Predictions of a model fitted to DFT for real and hypothetical materials (not first-principles results)

Q: What does ML-DFT-r2SCAN give for Cu2In11Pd3Ti21Zn6 (space group F-43m, #216)?
A: The plasma frequency is 1.3 eV.